Estimates, from a fitted model

Columns: ML-estimated formation enthalpy [eV/atom]; ML-estimated elastic modulus E [GPa]
cobalt(III) chloride (CoCl3): -0.87 35.1
Nd3ClO4: -3.62 113
Y3Ga2 intermetallic: -0.64 87
Eu4Pb3 intermetallic: -0.70 44.6
Ta1.03P0.04Se2: -0.90 69
rhodium(III) bromide (RhBr3): -0.59 35.1
Na12CoGe3S13: -1.11 35.1
strontium cobalt titanium oxide SrCo3Ti4O12 [Im-3, #204]: -2.73 251
barium ruthenium oxide Ba6RuO8: -2.62 97
BaCeSe3: -2.12 55
RbNa2H3: -0.28 30.5
La3Ga5 intermetallic: -0.71 110
NaAlH2C0.37Si0.63O5 [Imma]: -2.34 98
As3Ru2: -0.36 230
cesium rhenium sulfide CsReS4: -0.72 16.9
terbium magnesium gallium oxide Tb3MgGaO7: -3.42 179
VCr3: -0.02 268
cadmium erbium oxide CdEr2O4: -3.18 140
potassium lithium osmium bromide K6LiOs3Br19: -1.12 15.8
Tb4As3: -1.47 107
silver zinc bromide Ag2ZnBr4: -0.78 16.2
Mg2OsO4: -2.19 165
Sr6LiMgGa2N7: -0.83 105
CaSc2 intermetallic: -0.04 47.6
C4Ni4As7: 0.19 120
cobalt iodide CoI3: -0.26 21.3
KCdBr3: -1.48 24.4
Na3S2I3O6F14: -1.74 21.7
Gd2WO6: -3.23 162
YSeBr: -2.17 38.8
Co2Se3: -0.37 117
I2H8SeO4: -0.75 18.4